Machine-learning estimates, not calculations

| Formula | Theory | Remark | Work of separation [J m-2] |
|---|---|---|---|
| film of NbRh<sub>3</sub> (110) on Hf<sub>2</sub>Ge (112) | ML-r2SCAN+rVV10 | - | 4.81 |
| film of Nb<sub>5</sub>Te<sub>4</sub> (110) on Ni<sub>3</sub>N (10-11) | ML-r2SCAN+rVV10 | - | 2.26 |
| Rh (001) deposited on KBr (001) | ML-r2SCAN+rVV10 | this method failed a lab check: a work of adhesion's change between two substrates | 0.63 |
| film of SrHfO<sub>3</sub> (010) on CaZrO<sub>3</sub> (010) | ML-r2SCAN+rVV10 | - | 3.07 |
| film of LaPt<sub>2</sub> (111) on BaMoO<sub>3</sub> (111) | ML-r2SCAN+rVV10 | - | 3.89 |
| film of LiPd (0001) on MgNb<sub>2</sub>O<sub>6</sub> (100) | ML-r2SCAN+rVV10 | this method failed a lab check: work of separation | 2.59 |
| film of PdSi (101) on TlBiS<sub>2</sub> (0001) | ML-r2SCAN+rVV10 | this method failed a lab check: work of separation | 0.62 |
| P63/mmc Mg(0001) on Fm-3m NiSi2(110) | ML-r2SCAN+rVV10 | - | 1.65 |
| film of Ta<sub>2</sub>N (0001) on ZrTe (10-10) | ML-r2SCAN+rVV10 | - | 2.41 |
| P3121 BaZnO2(10-10) on P-3m1 MgBe2N2(10-11) | ML-r2SCAN+rVV10 | - | 1.21 |
| P-6m2 TaN(11-20) on Fm-3m SrCl2(110) | ML-r2SCAN+rVV10 | this method failed a lab check: work of separation | 1.15 |
| I41/amd Mo2N(001) on Pm-3m FeRh(100) | ML-r2SCAN+rVV10 | - | 4.68 |
| film of LaPb<sub>3</sub> (111) on Er (0001) | ML-r2SCAN+rVV10 | - | 2.11 |
| film of LaYO<sub>3</sub> (001) on TiPtGe (110) | ML-r2SCAN+rVV10 | - | 2.56 |
| Pnma NiGe(001) on I4/mcm KInTe2(100) | ML-r2SCAN+rVV10 | this method failed a lab check: work of separation | 0.65 |
| film of LaRu<sub>2</sub> (111) on NbRu (101) | ML-r2SCAN+rVV10 | - | 3.37 |
| film of CuAl<sub>2</sub> (211) on ilmenite-type CaSnO<sub>3</sub> (0001) | ML-r2SCAN+rVV10 | this method failed a lab check: work of separation | 0.9 |
| film of LaRu<sub>2</sub> (111) on Co<sub>2</sub>MnGa (100) | ML-r2SCAN+rVV10 | - | 3.31 |
| Pnnm PtGe2(110) on P63/mcm Zr5Al3C(0001) | ML-r2SCAN+rVV10 | - | 3.25 |
| film of rhombohedral GeTe (11-20) on KF (100) | ML-r2SCAN+rVV10 | - | 0.21 |
| film of ScAl<sub>3</sub> (111) on NbPd<sub>3</sub> (112) | ML-r2SCAN+rVV10 | - | 3.96 |
| film of TiSi (110) on RbSmO<sub>2</sub> (10-14) | ML-r2SCAN+rVV10 | this method failed a lab check: work of separation | 1.03 |
| film of PtTe (0001) on LuN (100) | ML-r2SCAN+rVV10 | this method failed a lab check: work of separation | 0.97 |
| film of HoTe (100) on NaH (100) | ML-r2SCAN+rVV10 | this method failed a lab check: work of separation | 0.35 |
| P-3m1 Ti2O(01-11) on Aem2 Ta3S2(010) | ML-r2SCAN+rVV10 | - | 1.46 |
| film of BP (110) on OsSb<sub>2</sub> (110) | ML-r2SCAN+rVV10 | - | 1.9 |
| film of CuTe (001) on NaInS<sub>2</sub> (10-11) | ML-r2SCAN+rVV10 | this method failed a lab check: work of separation | 0.23 |
| Be(0001) on HfGeO4(001) (scheelite structure) | ML-r2SCAN+rVV10 | this method failed a lab check: a work of adhesion's change between two substrates | 1.28 |
| film of In<sub>6</sub>WO<sub>12</sub> (11-20) on SrHCl (001) | ML-r2SCAN+rVV10 | - | 0.53 |
| Pm-3m TmMg(100) on Fm-3m ZrB12(100) | ML-r2SCAN+rVV10 | - | 4.17 |
| film of RuAl (111) on Pd<sub>4</sub>S (110) | ML-r2SCAN+rVV10 | - | 4.57 |
| Cu (001) deposited on VSi<sub>2</sub> (0001) | ML-r2SCAN+rVV10 | this method has passed no lab check, and failed one on pairs that react | 3.36 |